Machine-learning estimates, not calculations

- Pnma LaAsTe(001) with a Fm-3m Pt(110) overlayer: estimated r2SCAN+rVV10 (remark: this method failed a lab check: work of separation) work of separation 2.69 J m-2
- P4/mmm NbIr(110) on I4/mmm Ba2ZrO4(110): estimated r2SCAN+rVV10 (remark: this method failed a lab check: work of separation) work of separation 1.78 J m-2
- P-6m2 ZrTe(10-10) on I4/mcm Zr2Ni(101): estimated r2SCAN+rVV10 work of separation 1.63 J m-2
- P6/mmm TiB2(10-12) with an I4/m Nb4N5(001) overlayer: estimated r2SCAN+rVV10 work of separation 3.65 J m-2